melt-quenched amorphous tantalum niobium oxide (Ta0.8Nb0.2O2.5)
functional: ML-r²SCAN
remark: a learned potential made the glass
static relative permittivity: 20.3